Learned estimates of DFT results for real and hypothetical materials (not first-principles results).

Calculations on the In (101)/Na2O (110) interface with ML-r2SCAN+rVV10 (remark: this method failed a lab check) yield an ideal work of separation of 1.0 J m⁻².

With ML-r2SCAN+rVV10 with HSE06 band edges, we obtain for monolayer PtS2 in contact with NiAl (110) (remark: this method failed a lab check) an electron barrier height of 1.2 eV.

With ML-hybrid DFT (HSE06), we obtain for germanium dibromide (GeBr2) (Pnma, #62) an estimated energy gap of 3.2 eV.

With ML-DFT (r2SCAN), we obtain for the (10-12) surface of LaNb3Cu13BRh3 (P-3, #147) a specific surface energy of 1.8 J m⁻².

Calculations on Zr2AsN (P63/mmc, #194) with ML-DFT (r2SCAN) yield a bulk modulus B of 180 GPa.

With ML-DFT (r2SCAN), we obtain for intermetallic Ta2VRh (Ama2, #40) an estimated energy gap of 0.0 eV.

With ML-DFT (PBEsol), we obtain for intermetallic Ta3Re2 (P4/mcc, #124) a shear modulus of 135 GPa.

Calculations on MgCoO3 (magnesium cobalt oxide) (Pnma, #62) with ML-r2SCAN+U yield an estimated energy gap of 0.3 eV.

Calculations on double-layer SnI4O12 with ML-r2SCAN+rVV10 (remark: this method failed a lab check) yield a W_sep of 0.73 J m⁻².

Calculations on the Ga0.5In0.5As/In0.625Ga0.375As0.8125P0.1875 heterojunction, pseudomorphic on InP(001) with ML-HSE06 with spin–orbit coupling (remark: this method failed a lab check) yield a conduction band step from the first layer to the second layer of 0.0 eV.

With ML-r2SCAN+rVV10, we obtain for YSc7Ag8Te8Se8 (Pmc21, #26) an E_form of -1.1 eV per atom.

With ML-HSE06 with spin–orbit coupling, we obtain for ZnS0.1875Te0.8125/Al0.75Ga0.25As0.5625Sb0.4375 on InP(001) (remark: this method failed a lab check) a valence band step from the second layer to the first layer of -0.2 eV.